Estimates for ideal, clean interfaces

Ba3P14(010) [P21/c] with a Fe2B(101) [I4/mcm] overlayer was studied in ML-r²SCAN+rVV10 (remark: this method failed a lab check: work of separation), where its W_sep equals 2.12 J/m².

CsS(010) [Immm] with a HfO2(110) [Fm-3m] overlayer was studied in ML-r²SCAN+rVV10, where its W_sep equals 0.59 J/m².

AlTi4N3(0001) [P63/mmc] with a Pb(100) [Fm-3m] overlayer was studied in ML-r²SCAN+rVV10, where its W_sep equals 2.57 J/m².

I-42d MgGeAs2(001) on Pnma YCuS2(100) was studied in ML-r²SCAN+rVV10, where its W_sep equals 0.96 J/m².

PbS(100) [Fm-3m] with a V5Si3(100) [I4/mcm] overlayer was studied in ML-r²SCAN+rVV10 (remark: this method failed a lab check: work of separation), where its W_sep equals 2.62 J/m².

YGa2(10-11) [P6/mmm] with a ZrTe3(001) [P21/m] overlayer was studied in ML-r²SCAN+rVV10, where its W_sep equals 0.96 J/m².

BiI3(01-12) [R-3] with a Ta2N(10-10) [P-31m] overlayer was studied in ML-r²SCAN+rVV10 (remark: this method failed a lab check: work of separation), where its W_sep equals 2.06 J/m².

YCuS2(100) [Pnma] with a 6H SiC(10-10) overlayer was studied in ML-r²SCAN+rVV10, where its W_sep equals 1.52 J/m².

Within ML-r²SCAN+rVV10, YSi2(10-11) [P6/mmm] with a NbPd3(112) [I4/mmm] overlayer is found to have a W_sep of 2.99 J/m².

MoP2(010) [Cmc21] with a VN(100) [Fm-3m] overlayer was studied in ML-r²SCAN+rVV10, where its W_sep equals 1.27 J/m².

Ag2SiS3(001) [P21/c] with a NiMnSb(100) [F-43m] overlayer was studied in ML-r²SCAN+rVV10 (remark: this method failed a lab check: work of separation), where its W_sep equals 1.52 J/m².

Within ML-r²SCAN+rVV10, Ru4Si3(001) [Pnma] with a Zr(10-10) [P63/mmc] overlayer is found to have a W_sep of 4.55 J/m².